Values estimated by a neural network (not simulated directly):

ML-r²SCAN+rVV10 predicts that amorphous Zr37Ni29Al24Bi10 oxide (remark: a learned potential made the glass) has a Young's modulus of 119 GPa.

ML-r2SCAN predicts that a-Al0.62Zr0.05B0.33 (remark: a learned potential made the glass; the modulus is about 15% above a fully relaxed glass's) has a Young's modulus of 131 GPa.

ML-r²SCAN+rVV10 gives melt-quenched amorphous As0.46S0.54 (remark: a learned potential made the glass) a Young's modulus of 15 GPa.

ML-r²SCAN+rVV10 gives amorphous Zn56B22In13Ga9 oxide (remark: a learned potential made the glass) a Young's modulus of 87 GPa.

ML-r²SCAN+rVV10 predicts that amorphous Mg72Hf28 oxide (remark: a learned potential made the glass) has a Young's modulus of 134 GPa.

ML-r²SCAN+rVV10 gives melt-quenched amorphous Al0.22B0.46H0.32 (density 1.965 g/cm³) (remark: a learned potential made the glass) a Young's modulus of 132 GPa.

ML-r²SCAN+rVV10 gives melt-quenched amorphous SrSiBOxNy (Sr:Si:B = 47:44:9, O:N = 75:25) (remark: a learned potential made the glass) a Young's modulus of 69 GPa.

ML-r2SCAN predicts that a-Ni0.4Al0.37Nb0.17Zr0.06 (remark: a learned potential made the glass; the modulus is about 15% above a fully relaxed glass's) has a Young's modulus of 138 GPa.

ML-r²SCAN+rVV10 gives melt-quenched amorphous Ba0.17Si0.33As0.5 (remark: a learned potential made the glass) a Young's modulus of 41 GPa.

ML-r²SCAN+rVV10 predicts that melt-quenched amorphous Ti0.68Hf0.32O2 (remark: a learned potential made the glass) has a Young's modulus of 132 GPa.

ML-r²SCAN+rVV10 gives melt-quenched amorphous Hf0.56Al0.34Si0.1O1.83 (remark: a learned potential made the glass) a Young's modulus of 144 GPa.

ML-r²SCAN+rVV10 gives amorphous P33W29Zn28In10 oxide (remark: a learned potential made the glass) a Young's modulus of 48 GPa.

ML-r²SCAN+rVV10 gives melt-quenched amorphous Sn0.69Si0.31O2 (remark: a learned potential made the glass) a Young's modulus of 95 GPa.

ML-r²SCAN+rVV10 predicts that melt-quenched amorphous Ta0.51Bi0.22Al0.21Ti0.06O2.04 (remark: a learned potential made the glass) has a Young's modulus of 85 GPa.

ML-r²SCAN+rVV10 predicts that melt-quenched amorphous Ta0.58Al0.21W0.21O2.395 (remark: a learned potential made the glass) has a Young's modulus of 71 GPa.

ML-r²SCAN+rVV10 predicts that melt-quenched amorphous SiSrOxNy (Si:Sr = 73:27, O:N = 38:62) (remark: a learned potential made the glass) has a Young's modulus of 120 GPa.

ML-r²SCAN+rVV10 gives melt-quenched amorphous Mg0.47Ga0.29In0.24O1.265 (remark: a learned potential made the glass) a Young's modulus of 117 GPa.

ML-r²SCAN+rVV10 gives amorphous Ba36Hf30Ti20Co14 oxide (remark: a learned potential made the glass) a Young's modulus of 70 GPa.

ML-r²SCAN+rVV10 predicts that melt-quenched amorphous In0.63Sn0.37O1.69 (remark: a learned potential made the glass) has a Young's modulus of 115 GPa.

ML-r²SCAN+rVV10 gives amorphous Co65Zr27Ti8 oxide (remark: a learned potential made the glass) a Young's modulus of 117 GPa.

ML-r2SCAN predicts that amorphous Mo55Ti25B14Nb6 (remark: a learned potential made the glass; the modulus is about 15% above a fully relaxed glass's) has a Young's modulus of 155 GPa.

ML-r²SCAN+rVV10 gives melt-quenched amorphous Si0.77La0.2Zr0.03O1.9 (remark: a learned potential made the glass) a Young's modulus of 66 GPa.

ML-r²SCAN+rVV10 gives melt-quenched amorphous Si0.68P0.19La0.13O2.03 (remark: a learned potential made the glass) a Young's modulus of 59 GPa.

ML-r²SCAN+rVV10 gives melt-quenched amorphous NbTiBOxNy (Nb:Ti:B = 58:35:7, O:N = 84:16) (remark: a learned potential made the glass) a Young's modulus of 106 GPa.

ML-r²SCAN+rVV10 predicts that melt-quenched amorphous B0.81Ta0.19O1.69 (remark: a learned potential made the glass) has a Young's modulus of 45 GPa.

ML-r²SCAN+rVV10 gives melt-quenched amorphous Sn0.77Mg0.19Zn0.04O1.77 (remark: a learned potential made the glass) a Young's modulus of 129 GPa.

ML-r²SCAN+rVV10 gives amorphous Al51Te42Se7 (remark: a learned potential made the glass) a Young's modulus of 40 GPa.

ML-r2SCAN gives melt-quenched amorphous Fe0.59B0.27Te0.14 (remark: a learned potential made the glass; the modulus is about 15% above a fully relaxed glass's) a Young's modulus of 112 GPa.

ML-r²SCAN+rVV10 gives amorphous Ta52Si23Zr20Y5 oxide (remark: a learned potential made the glass) a Young's modulus of 89 GPa.

ML-r²SCAN+rVV10 predicts that melt-quenched amorphous SiLaZrOxNy (Si:La:Zr = 77:17:6, O:N = 65:35) (remark: a learned potential made the glass) has a Young's modulus of 112 GPa.

ML-r²SCAN+rVV10 gives amorphous Hf51Cr49 oxide (remark: a learned potential made the glass) a Young's modulus of 80 GPa.

ML-r²SCAN+rVV10 gives melt-quenched amorphous Zn0.41Sn0.28In0.16Ga0.15O1.435 (remark: a learned potential made the glass) a Young's modulus of 111 GPa.